Machine-learning estimates, not calculations

rhombohedral SrSn2As2 (0001)/orthorhombic TiSi (001) was studied in estimated r2SCAN+rVV10, where its separation work equals 1.1 J/m². Pm-3m SrHg(100) on Fd-3m SrPd2(100) was studied in estimated r2SCAN+rVV10, where its separation work equals 2 J/m². cubic LiI (110)/cubic K2SnCl6 (110) was studied in estimated r2SCAN+rVV10, where its separation work equals 0.2 J/m². Within estimated r2SCAN+rVV10, monoclinic CaAl4O7 (100)/trigonal SrGeTeO6 (11-20) is found to have a separation work of 1.7 J/m². cubic Al (100)/rhombohedral La4Ti3O12 (0001) was studied in estimated r2SCAN+rVV10 (remark: this method failed a lab check: work of separation), where its separation work equals 0.8 J/m². cubic ThP (100)/cubic TmAu (100) was studied in estimated r2SCAN+rVV10, where its separation work equals 2 J/m². Within estimated r2SCAN+rVV10, tetragonal Ta2Ni (110)/rhombohedral Ni3C (01-12) is found to have a separation work of 5.8 J/m². hexagonal YSi2 (10-10)/monoclinic HfSe3 (001) was studied in estimated r2SCAN+rVV10 (remark: this method failed a lab check: work of separation), where its separation work equals 0.4 J/m².